monolayer MoSi2N4 on VN(100) by ML-r²SCAN+rVV10 => unrelaxed work of separation 0.44 J/m²
rhombohedral BaLa2Rh (R3m) by ML-r²SCAN => plasma frequency 2.29 eV
orthorhombic Mg14CrBi (Amm2) by ML-r²SCAN => shear modulus 20.1 GPa
AuIrTa2 (Fm-3m), (100) surface by ML-r²SCAN => surface energy 2.07 J/m2
Ba0.5B0.32Al0.18O1.25 glass by ML-r²SCAN+rVV10 (remark: a learned potential made the glass) => formation energy -3.06 eV/atom
W (Im-3m), dilute Al solute by ML-r²SCAN => heat of solution from its element 0.02 eV
amorphous Al64Ti20Ba16 oxide by ML-r²SCAN+rVV10 (remark: a learned potential made the glass) => Young's modulus 101 GPa
monolayer α-In2Se3 (tetrahedral In down) supported on Ru(0001) by ML-r²SCAN+rVV10 with HSE06 band edges (remark: this method failed a lab check) => electron barrier 0.15 eV
RuO2(100) contact to BaMg2As2(10-11) by ML-r²SCAN+rVV10 with HSE06 band edges (remark: this method failed a lab check) => electron barrier 1.26 eV
rhombohedral Rh5Ge (R32) by ML-r²SCAN => shear modulus 90 GPa
AlSeF (P3m1), at 300 K by ML-r²SCAN+rVV10 => isotopically pure lattice thermal conductivity 11.2 W/(m K)
orthorhombic LiMg6InTe8 (Imm2), (010) slab, from the bulk band edges by ML-HSE06 => ionization energy 6.11 eV
hexagonal TiAgZn4 (P6/mmm) by ML-r²SCAN => bulk modulus 105 GPa
monolayer WSSe (S side down) supported on Mg(10-10) by ML-r²SCAN+rVV10 => unrelaxed work of separation 0.56 J/m²
monoclinic Pb2Zr2O7 (C2) by ML-r²SCAN => shear modulus 60 GPa
trigonal BaMo(AsO4)2 (P-3) by ML-r²SCAN+U => shear modulus 29.0 GPa